Formula & Space group & System & Functional & Remark & Result \\
\hline
copper indium gallium sulfide Cu$_2$InGaS$_4$ & I$\bar{4}$, no. 82 & fluorine-for-sulfur substitution (F$_\text{S}$) & an ML model of the study of a defect (r2SCAN+rVV10, against HSE06's band edges) & further charges may be stable & formation energy of the defect with the Fermi level at mid-gap, under growth conditions that favour it 1.22 eV \\
V-Ni-Ru-Ir compound VNiRuIr & Pmmm, no. 47 & - & ML-r²SCAN & - & K$_0$ 289 GPa \\
manganese tin sulfide MnSnS$_3$ & R$\bar{3}$, no. 148 & at 300 kelvin & ML-r2SCAN+U & - & monoisotopic lattice thermal conductivity 3.18 W m⁻¹ K⁻¹ \\
Rb6MnPo4 & P63mc & - & ML-r2SCAN+rVV10 & - & hole effective mass m$_p$* 5.8 mₑ \\